Calculated results with some random noise added

monoclinic HfO2 [P21/c], Ca on Hf's site next to Sr on Hf's site
functional: approximate DFT-HSE06
remark: the host may rearrange around Ca_Hf–Sr_Hf(0); the host may rearrange around Ca_Hf–Sr_Hf(-1)
acceptor ionization energy (1−/0): 1.13 eV

monoclinic InGaZnO4 (IGZO) [#10], nearest-neighbor Al(Ga)–V(O) pair, ordered alloy phase
functional: approximate DFT-HSE06
(0/2+) charge transition level above the VBM: 2.77 eV

diamond cubic silicon [#227], point defect Pt(Si)
functional: approximate DFT-HSE06
(1+/2+) charge transition level above the VBM: 0.33 eV

wurtzite aluminum nitride [#186], nearest-neighbor C(N)–V(Al) pair
functional: approximate DFT-HSE06
remark: C_N–v_Al(-4) may not be converged; C_N–v_Al can rearrange into a lower defect
(4−/3−) charge transition level above the VBM: 4.89 eV

3C-silicon carbide [#216], nearest-neighbor O(C)–V(C) pair
functional: approximate DFT-HSE06
(2+/3+) charge transition level above the VBM: 0.67 eV